Learned estimates of DFT results for known or invented materials.

formula & space group & case & method & result \\
\hline
Ba3SePo2 & Immm & at 300 K & ML-r2SCAN+rVV10 & κ_lat without phonon-isotope scattering 4 W/(m·K) \\
MgZn2HgTe2S2 & Cmce & - & ML-DD-RSH-CAM with spin-orbit coupling & estimated bandgap 2.0 eV \\
TaGaSiSn7O20 & P3 & - & ML-r²SCAN & B_0 205 GPa \\
Y3Hf2Ti2Sb & P4/nmm & - & ML-r²SCAN & B_0 69 GPa \\